A fitted model's guesses (not simulated directly).

compound  functional  remark  result
ScPd/H-terminated diamond(001) stack  ML-r2SCAN with HSE06 band edges  this method failed a lab check  Schottky barrier Φn 4.4 eV
ZrO₂/Zr₃Ti interface, with 7 O/nm² at the interface  ML-DFT (r2SCAN)  a learned potential made the glass; this method failed a lab check  effective workfunction Φ_eff 3.6 eV